Rough figures, taken from calculations and perturbed at random.

The short answer is that the approximate r2SCAN with hybrid band edges valence band offset (barrier for holes from the semiconductor into the insulator) for the interface between amorphous Si₀.₇Ca₀.₃O₁.₇ and 4H-SiC (remark: a learned potential made the glass) is about 2.47 eV.
Estimated migration energy (E_m) parallel to [0 0 1] for Li migration by the interstitial mechanism in Si3N4 (P63/m, β-phase, charge +1) (approximate r²SCAN): about 0.22 eV.
What does approximate HSE give for the ΔE_seg (bulk Ge → interface) of an interfacial Se_Ge or Se_Si defect in the Ge/Si(111) heterostructure (1.95×10¹⁴ per cm²)? about -0.1 eV.
Using approximate r²SCAN, we find that the unrelaxed work of separation for crystalline Re3Zn on amorphous HfO2 with 2 O/nm² between them (remark: a learned potential made the glass) is 2.41 J/m2.
Note on As in place of P at the interface of In0.5Al0.5P on In0.5Ga0.5P(001) (1.55×10¹⁴ per cm²): interface segregation energy with respect to a bulk-like site in In₀.₅Ga₀.₅P with approximate HSE is about 0.09 eV.
This section concerns the interface of BiScO₃ with Sr₀.₅Pb₀.₅Hf₀.₅Ti₀.₅O₃, coherently strained to (001)-oriented Sr₀.₅Pb₀.₅Hf₀.₅Ti₀.₅O₃ (remark: this method failed a lab check: barrier for electrons), whose E_c(second layer) - E_c(first layer) in approximate dielectric-dependent hybrid+SOC is about -0.1 eV.
Turning to the La_{Hf}–Ta_{Hf} center in monoclinic hafnium oxide (No. 14), the approximate HSE binding energy (positive = bound) for neutral pair from neutral constituents amounts to 3.91 eV.
In the case of the Al_{C}–Cᵢ center in cubic diamond (carbon), the binding energy (positive = bound) for Al_{C}⁻¹ + Cᵢ⁺¹ -> (Al_{C}–Cᵢ)⁰ from approximate r²SCAN is about 2.94 eV.
The approximate r²SCAN functional places the solute segregation energy at the strongest trapping site for Sn in Ta at 400 K at about -0.27 eV.
If approximate r2SCAN with HSE06 band edges is used for ErSb on Si(111) (remark: this method failed its lab check; 4f levels left out), the resulting Φ_Bn is 0.7 eV.
The approximate HSE06+SOC number for the E_c(second layer) - E_c(first layer) of CdS/GaAs0.625Sb0.375 on GaAs0.625Sb0.375(110) (remark: this method failed a lab check: barrier for electrons) is 0.40 eV.
In approximate HSE, the metastable E(-1/-2) - E_VBM associated with Mg on Al's site next to Sr on La's site in rhombohedral LaAlO3 (R-3c) is 0.39 eV.
